According to ML-DFT (r2SCAN), the Ti3Pt/Ga2AsP(110) interface has an interface energy E_int of 0.15 J/m^2.
According to ML-hybrid DFT (HSE06), Ca2(O2)F2 in Cmce has an electronic part of the relative permittivity (ε_el) of 2.48.
According to ML-r²SCAN+rVV10, InSiAsS in No. 156 (evaluated at temperature T = 300 K) has an isotopically pure lattice thermal conductivity of 20.3 W m⁻¹ K⁻¹.
At the ML-r²SCAN, without spin-orbit coupling, over all directions level, GaHf15S7N16 in No. 71 shows a CBM effective mass of 1.13 m_0.
According to ML-DFT (r2SCAN), Ba12Br5F19 in No. 189 has a ΔH_f of -3.83 eV per atom.
According to ML-r²SCAN+rVV10, the NiSeO3 bilayer (remark: this method failed a lab check) has a work of adhesion (W_ad) of 0.344 J/m^2.
According to ML-r²SCAN+rVV10, PmRbS2 in No. 166 has a CBM effective mass of 0.55 m_0.
According to ML-r²SCAN+rVV10, Fe2MnGeTe6 in No. 146 has an unscreened plasma frequency of 1.76 eV.
At the ML-r²SCAN+rVV10 with HSE06 band edges level, the tetragonal Nb5Ge3(110)/rhombohedral RbLuO2(0001) interface (remark: this method failed a lab check) shows an n-type barrier height of 4.41 eV.
At the ML-r²SCAN with hybrid band edges level, a Si0.7Sc0.3O1.85 gate dielectric on Ge (remark: a learned potential made the glass; this method failed a lab check) shows a conduction band offset ΔE_c (positive if lower in the semiconductor) of 3.91 eV.
According to ML-r²SCAN+rVV10, Mn3SbTe3 in No. 176 has a modulus of elasticity in shear of 17.8 GPa.
According to ML-DFT (PBEsol), a (111)-oriented surface of ZnMn3Ge4 in No. 47 has a work function Φ of 4.54 eV.